Formula & Space group & System & Theory & Remark & Result \\
\hline
Sc2 Zn1 & Pnma & - & ML-HSE06 & - & estimated energy gap 0.00 eV \\
Hf4P5 & I4/m & (130) surface & ML-LDA & - & electron work function 4.40 eV \\
Al1 Ir1 Y4 & F-43m & - & ML-r²SCAN, from the Fermi surface & - & direction-averaged plasma frequency 1.27 eV \\
monolayer ZrS2 on Bi(0001) & - & - & ML-r²SCAN+rVV10 with HSE06 band edges & this method failed a lab check & n-type SBH 0.25 eV \\
Bi3 Cu4 Li2 & C2/m & (001) face & ML-r2SCAN & - & surface energy per unit area 0.25 J/m2 \\
monolayer MoS2 with an a-Ta0.9Sc0.1O2.4 overlayer & - & - & ML-r²SCAN with hybrid band edges & a learned potential made the glass; this method failed a lab check & conduction band offset (barrier for electrons) 1.21 eV \\
hexagonal Co(0001)/tetragonal SrCu2O2(100) Schottky contact & - & - & ML-r²SCAN+rVV10 with HSE06 band edges & this method failed a lab check & n-type SBH 1.72 eV \\
Al1 Nb1 Ta14 & Cmmm & - & ML-r2SCAN & - & shear modulus of elasticity 59 GPa \\
thallium in aluminum at 650 K & - & - & ML-r2SCAN & - & grain-boundary segregation free energy ΔG_seg -0.75 eV \\
W3Au in contact with a-ZrO2 & - & - & ML-r2SCAN & a learned potential made the glass & unrelaxed W_sep 2.00 J/m2 \\
AgNi8Se6 & R-3 & - & ML-r2SCAN & - & formation energy -0.21 eV per atom \\
Ag2 Be1 Ge1 Te4 & I-4 & - & ML-r²SCAN+rVV10 & - & mean κ_lat at 300 K with no phonon–isotope scattering (r2SCAN phonon BTE) 1.56 W/(m·K) \\
glassy AlGaOx (Al:Ga = 69:31) & - & - & ML-r²SCAN+rVV10 & a learned potential made the glass & mass per unit volume 3.84 g cm⁻³ \\
Sc-terminated ScB2(0001) with a Ru(0001) overlayer & - & - & ML-r²SCAN+rVV10 & this method failed a lab check & reversible work per unit area to separate the interface into two free surfaces 4.64 J/m2 \\
CsCl-type SmRh(110)/HgTiO3(100) (P4mm) Schottky contact & - & - & ML-r²SCAN+rVV10 with HSE06 band edges & this method failed a lab check; 4f levels left out & n-type SBH 0.02 eV \\
glassy Te0.76As0.15Si0.09 & - & - & ML-HSE06 & a learned potential made the glass & estimated energy gap excluding band tails 1.33 eV \\
crystalline W3AlN4 in contact with a-HfSiO4 & - & - & ML-r2SCAN & a learned potential made the glass & unrelaxed W_sep 1.29 J/m2 \\
In0.3125Ga0.6875As0.75Sb0.25/GaAs0.875P0.125 on InP(001) & - & - & ML-HSE06 + SOC & this method failed a lab check & conduction-band edge of the second layer above that of the first layer 0.15 eV \\
Al0.4375Ga0.5625As0.9375Sb0.0625/In0.25Al0.625Ga0.125As0.3125Sb0.6875 heterojunction, (001) orientation, at the in-plane lattice constant of GaSb & - & - & ML-HSE06 + SOC & this method failed a lab check & valence-band edge of the first layer above that of the second layer -0.03 eV \\
amorphous SiO2/HfO2 with an oxide layer of Po & - & - & ML-r2SCAN & a learned potential made the glass; this method failed a lab check; the HfO2 is largely crystalline & Vth change -0.844 V \\
InAs/In0.5625Ga0.4375As0.625Sb0.375 on InP(001) & - & - & ML-HSE06 + SOC & this method failed a lab check & conduction-band edge of the second layer above that of the first layer 0.34 eV \\
Ti2N on top of ZnO(000-1) & - & - & ML-r²SCAN with HSE06 band edges & this method failed a lab check & n-type SBH 0.02 eV \\
In2 Mn7 O8 S8 V2 & P-1 & (01-1) face, from the bulk band edges & ML-HSE06 & - & ionization potential 6.06 eV \\
P42/mnm RuO2(110) on Cmce Bi2TeO6(010) & - & - & ML-r²SCAN+rVV10 with HSE06 band edges & this method failed a lab check & n-type SBH 0.88 eV \\